{"formula": "Pt7Cu on GaN(0001)", "xc": "ML-r2SCAN meta-GGA", "interfacial energy γ [J m-2]": 0.32}
{"formula": "interface between RuSb and Cd2SeTe(001)", "xc": "ML-r2SCAN meta-GGA", "interfacial energy γ [J m-2]": 0.69}